Estimates for ideal, clean interfaces

Fm-3m TaC(100) on I4/mmm TiH2(112) | ML-r2SCAN+rVV10 | work of separation 2.15 J/m²
Fm-3m TbAs(100) on I41/a BaMoO4(001) | ML-r2SCAN+rVV10 (remark: this method failed a lab check: work of separation) | work of separation 0.94 J/m²
Pb(100) [Fm3̄m] deposited on Fe₂B(001) [I4/mcm] | ML-r2SCAN+rVV10 | work of separation 2.3 J/m²
MgSc₂S₄(110) [Fd3̄m] deposited on Rb₂S₃(100) [Cmc2₁] | ML-r2SCAN+rVV10 | work of separation 0.81 J/m²
LaRu₂(110) [Fd3̄m] deposited on NaCl(110) [Fm3̄m] | ML-r2SCAN+rVV10 (remark: this method failed a lab check: work of separation) | work of separation 0.81 J/m²
NbP(101) [I4₁md] deposited on YPd₃(111) [Pm3̄m] | ML-r2SCAN+rVV10 | work of separation 2.9 J/m²
NiAs(101̄0) [P6₃/mmc] deposited on B₆P(101̄1) [R3̄m] | ML-r2SCAN+rVV10 (remark: this method failed a lab check: work of separation) | work of separation 2.61 J/m²
Si(111) [Fd3̄m] deposited on Ca₂ZnN₂(110) [I4/mmm] | ML-r2SCAN+rVV10 | work of separation 2.44 J/m²
Pm-3m RuAl(100) on Pnnm RuSb2(110) | ML-r2SCAN+rVV10 (remark: this method failed a lab check: work of separation) | work of separation 3.65 J/m²
ZrNi₃(101̄0) [P6₃/mmc] deposited on NbGa₃(001) [I4/mmm] | ML-r2SCAN+rVV10 | work of separation 3.9 J/m²
LaGa₂(0001) [P6/mmm] deposited on B(101̄1) [R3̄m] | ML-r2SCAN+rVV10 (remark: this method failed a lab check: work of separation) | work of separation 3.07 J/m²
Ga(100) [Cmce] deposited on MnS(100) [Fm3̄m] | ML-r2SCAN+rVV10 (remark: this method failed a lab check: work of separation) | work of separation 0.67 J/m²
YPt₂(111) [Fd3̄m] deposited on TmTl(111) [Pm3̄m] | ML-r2SCAN+rVV10 | work of separation 3.43 J/m²
Yb(111) [Fm3̄m] deposited on CaMg₂Bi₂(0001) [P3̄m1] | ML-r2SCAN+rVV10 (remark: this method failed a lab check: work of separation) | work of separation 1.15 J/m²
C2/m Y2Si2O7(010) on Cmcm CaSO4(001) | ML-r2SCAN+rVV10 | work of separation 0.73 J/m²
Nb₃S₄(112̄0) [P6₃/m] deposited on TaMoN(001) [P4/nmm] | ML-r2SCAN+rVV10 | work of separation 1 J/m²
Pm-3m Pd3Sn(100) on Fm-3m PbSe(100) | ML-r2SCAN+rVV10 (remark: this method failed a lab check: work of separation) | work of separation 1.83 J/m²
Fe₃O₄(100) [Fd3̄m] deposited on HoTe(100) [Fm3̄m] | ML-r2SCAN+rVV10 | work of separation 2.08 J/m²
P63mc PbI2(0001) on I41/a BaWO4(001) | ML-r2SCAN+rVV10 | work of separation 0.26 J/m²
Pt₆Si₅(001) [P2₁/m] deposited on NiAs(101̄1) [P6₃/mmc] | ML-r2SCAN+rVV10 | work of separation 2.71 J/m²
CaSnF₆(011̄2) [R3̄] deposited on TiO₂(101) [I4₁/amd] | ML-r2SCAN+rVV10 | work of separation 0.67 J/m²
Fd-3m TiW(100) [bcc (100)] on Fm-3m BaO(100) | ML-r2SCAN+rVV10 (remark: this method failed a lab check: work of separation) | work of separation 1.37 J/m²
Ti₃InN(100) [Pm3̄m] deposited on Mo(100) [Im3̄m] | ML-r2SCAN+rVV10 | work of separation 4.58 J/m²
TbMg(100) [Pm3̄m] deposited on ScAl₃(100) [Pm3̄m] | ML-r2SCAN+rVV10 | work of separation 2.36 J/m²